Rough figures, taken from calculations and perturbed at random.

We report the approximate r2SCAN (Ansatz, relaxing) average segregation energy per defect for the Σ11(113) boundary of copper with S solute in interstice 3 as -0.18 eV.
If you need the average segregation energy per defect for a Mo Σ3(111) grain boundary with a vacancy at the loose site (2-fold supercell), approximate r2SCAN (Ansatz, on a learned potential's structure, mesh ang: 32) gives about -2.1 eV.
The entry for the Cu Σ13(510) GB (structure 2) with one O interstitial at site 2 records the approximate DFT-r2SCAN average segregation energy per defect as about -1.08 eV.
Property: average segregation energy per defect; system: a Σ17(223) grain boundary in Cu with Si in hole 1 and Si in hole 2 and its roomy atom taken out; approximate r2SCAN (Ansatz, relaxing) value: about -0.69 eV.
Method: approximate DFT-r2SCAN; property: average segregation energy per defect; structure: a Σ17(530) grain boundary in W (structure 2) with B at interstitial site 1 and C at interstitial site 2; value: -4.03 eV.
If you need the average segregation energy per defect for the N-doped Rh Σ11(113) grain boundary (interstitial site 1, 2-fold cell), approximate DFT-r2SCAN gives about -0.3 eV.
Here the average segregation energy per defect for a Σ13(510) grain boundary in molybdenum with one carbon atom occupying interstice 1 and another replacing the host atom at the compressed site is given by approximate r2SCAN (Ansatz, on a learned potential's structure, coarse mesh) as about -1.85 eV.
What does approximate DFT-r2SCAN give for the average segregation energy per defect of W Σ3(112) with substitutional P at the compressed GB site? -1.3 eV.
